# Neural-network predictions (not calculations)

[ML-r2SCAN+rVV10] (010) Ba2GeS4 surface (space group P21/c, No. 14): estimated gap at face = 2.80 eV
[ML-DFT-r2SCAN] Sr2MnTiO6 (space group P4/mmm), (101) surface: estimated gap at face = 0.65 eV
[ML-DFT-r2SCAN] (010) CoSiTe surface (space group P21/c, No. 14): estimated gap at face = 0.27 eV
[ML-DFT-r2SCAN] CsK(SH)2 (space group Pm), (100) surface: estimated gap at face = 3.63 eV
[ML-DFT-r2SCAN] (110) Mg2V2O7 surface (space group C2/m, No. 12): estimated gap at face = 2.85 eV
[ML-DFT-r2SCAN] (100) SrNb2O6 surface (space group C2/c, No. 15): estimated gap at face = 3.52 eV
[ML-DFT-r2SCAN] MgGeB6 (space group Cmce), (010) surface: estimated gap at face = 0.17 eV
[ML-DFT-r2SCAN] (100) Zn2PtO4 surface (space group P4322, No. 95): estimated gap at face = 0.88 eV
[ML-r2SCAN+rVV10] CaBi2F8 (space group C2/m), (001) surface: estimated gap at face = 4.98 eV
[ML-r2SCAN+rVV10] InBAs2 (space group I-42d), (110) surface: estimated gap at face = 0.79 eV
[ML-r2SCAN+rVV10] (010) RbPbBr3 surface (space group Cmcm, No. 63): estimated gap at face = 3.03 eV
[ML-DFT-r2SCAN] (10-10) In3Ta7O19 surface (space group P63/m, No. 176): estimated gap at face = 1.45 eV